Crystal & Symmetry & Functional & F_vib(200 K) [meV/atom] \\
\hline
Ca5Ta4O15 & P-3c1 & ML-r2SCAN meta-GGA & 53.4 \\
Y2Hf2MgSc4 & #194 & ML-r2SCAN meta-GGA & -1.7 \\